Surrogate-model predictions

estimated HSE06 run on polar orthorhombic HfO2, complex of Be replacing a Hf atom and a Cr interstitial (remark: shallow levels aren't counted) finished: transition level above valence band (0/-1) = 3.67 eV
estimated r2SCAN run on SiC [F-43m], Ti migration by the interstitial mechanism, 3C, charge +1 finished: migration barrier = 2.35 eV
ML-HSE06 run on α-Al2O3, nearest-neighbour configuration of a single Hf atom replacing Al and substitutional Li on the Al site finished: stabilization energy of the pair in Hf_Al(+1) + Li_Al(+1) → Hf_Al–Li_Al(+2) = 0.08 eV